Machine-learning estimates, not calculations

ZnSe, complex of Nb incorporated on the Zn sublattice and Ti incorporated on the Zn sublattice ($\mathrm{Nb_{Zn}}$–$\mathrm{Ti_{Zn}}$) / surrogate HSE / E$_{bind}$ for E$_F$ at the CBM (isolated defects minus complex): 0.12 eV